Surrogate-model predictions

{"compound": "SiC", "space_group": "P63mc", "system": "migration of interstitial tantalum, 4H, charge +2", "method": "ML-r2SCAN", "rate-limiting migration barrier [eV]": 1.95}
{"compound": "ZrO2", "space_group": "P21/c", "system": "Te migration by the vacancy mechanism, monoclinic, on O's site, paired with a vacancy of O, charge +2", "method": "ML-HSE06", "long-range migration barrier [eV]": 2.74}